Properties predicted by machine learning for real and hypothetical materials (not calculations):

VRh on BAs(110)
functional: ML-DFT-r2SCAN
interface energy: 0.82 J/m²

interface between Cr3Ge and CdZnTe2 (110)
functional: ML-DFT-r2SCAN
interface energy: 1.80 J/m²

interface between ScIr and 4H-SiC (0001)
functional: ML-DFT-r2SCAN
interface energy: 1.71 J/m²

Ti3Pt on GaAs(110)
functional: ML-DFT-r2SCAN
interface energy: 0.26 J/m²

interface between Co and GaN (000-1)
functional: ML-DFT-r2SCAN
interface energy: 2.75 J/m²

PdSb on AlGaSb2(001)
functional: ML-DFT-r2SCAN
interface energy: 0.48 J/m²

interface between Sb and diamond (110)
functional: ML-DFT-r2SCAN
interface energy: 3.89 J/m²

Mo on AlAs(110)
functional: ML-DFT-r2SCAN
interface energy: 1.52 J/m²

Mo3Si on GaN(000-1)
functional: ML-DFT-r2SCAN
interface energy: 1.76 J/m²

IrSi on BP(110)
functional: ML-DFT-r2SCAN
interface energy: 1.77 J/m²

interface between YTe and AlN (000-1)
functional: ML-DFT-r2SCAN
interface energy: 1.31 J/m²

interface between OsB2 and AlGaAs2 (001)
functional: ML-DFT-r2SCAN
interface energy: 1.76 J/m²